Properties predicted by machine learning for materials that may not exist (not calculations).

[ML-r2SCAN] ZrO2 with a Cr3Ru metal gate, with 4.5 O/nm² at the interface (remark: a learned potential made the glass; this method failed a lab check): WF_eff = 4.39 eV
[ML-r2SCAN+D3] melt-quenched amorphous Ge24Si9As11S56 (remark: a learned potential made the glass): formation energy E_f = -0.30 eV per atom
[ML-r2SCAN+rVV10] amorphous B42Ta35Al23 oxide (remark: a learned potential made the glass): ΔE_f = -2.84 eV per atom
[ML-r2SCAN+rVV10] SrSc5Te6 (strontium scandium telluride) [C2/m], (10-1) face: E_vac − E_F = 3.05 eV
[ML-r2SCAN] Ca impurity in Cu at T = 900 K: Gibbs energy of GB segregation = -1.32 eV
[ML-r2SCAN+rVV10 with HSE06 band edges] interface between In(101) and rock salt-structured KBr(110): Schottky barrier Φ_n = 2.18 eV
[ML-r2SCAN] MgSb2 [P1]: m_e* = 0.29 m_0
[ML-HSE06] KY2CuSe4 [Cmcm], (170) surface, from the bulk band edges: ionization potential = 4.94 eV